Learned estimates of DFT results for possibly hypothetical materials.

With ML-r²SCAN, we obtain for Bi₂OSrTi₂ (P4/mmm, tetragonal) a K of 61 GPa.

Calculations on BiFS₂Sr (P4/nmm, tetragonal) with ML-r2SCAN+rVV10 yield a K of 55 GPa.

Calculations on AsBa₈O₂P₃ (Iba2, orthorhombic) with ML-r²SCAN yield a K of 39 GPa.

Calculations on NiRh₂Sc₄Zn (R3̄m, rhombohedral) with ML-r²SCAN yield a K of 122 GPa.

Calculations on As₄MoO₁₂ (P1̄, triclinic) with ML-r2SCAN+U yield a K of 47 GPa.

With ML-r²SCAN, we obtain for F₁₀SnTl₄ (I4/m, tetragonal) a K of 47 GPa.

Calculations on Hf2V3S (R-3m) with ML-r²SCAN yield a K of 145 GPa.

With ML-r²SCAN, we obtain for Pt₂Zr₃ (P4/mmm, tetragonal) a K of 153 GPa.

Calculations on AuRu₂ (Fd3̄m, cubic) with ML-r²SCAN yield a K of 253 GPa.

Calculations on Pr2Al5Sn (Cmcm) with ML-r²SCAN yield a K of 71 GPa.

With ML-r²SCAN, we obtain for Nb₃SiZn (Cmmm, orthorhombic) a K of 184 GPa.

Calculations on Ge₆TiV₂Zr₃ (P2₁2₁2, orthorhombic) with ML-r²SCAN yield a K of 132 GPa.

With ML-r²SCAN, we obtain for Nb₂O₉Ra₃Sr (P3̄m1, trigonal) a K of 115 GPa.

With ML-r²SCAN, we obtain for C₅Ca₂Fe₂O₁₅ (P1, triclinic) a K of 79 GPa.

Calculations on AgCa₂Pt₂ (Pmm2, orthorhombic) with ML-r²SCAN yield a K of 75 GPa.

Calculations on Au₃CaGe (P4/nmm, tetragonal) with ML-r²SCAN yield a K of 87 GPa.